{"compound": "ZnAl₂Se₂S₂", "space_group": "R3̄m", "method": "ML-r2SCAN+rVV10", "remark": "without LO-TO splitting", "ω_max(Γ) [cm^-1]": 533}
{"compound": "a-B₀.₆₆Si₀.₃₄O₁.₆₇", "method": "ML-r2SCAN with HSE06's shift", "remark": "a learned potential made the glass; this method failed a lab check", "predicted Tauc bandgap Eg [eV]": 8.12}